Estimates, from a fitted model

For each compound: ML-estimated band gap [electron volts]; ML-estimated heat of formation [eV/atom]
Tl2.4H6C0.6O is 2.85, -0.18
Pt₀.₂₅Zr₀.₇₅S₂ is 1.43, -1.43
Bi₂Se₂.₈₈O₀.₁₂ is 0.41, -0.31
BaAlFe₃B₂O₁₀ is 2.12, -2.49
RuSbS is 0.95, -0.47
Sr₀.₄Pb₀.₆O is 2.87, -1.91
SbAsO₂.₄S₀.₆ is 3.14, -1.18
GdZnGa5O10 is 4.58, -2.47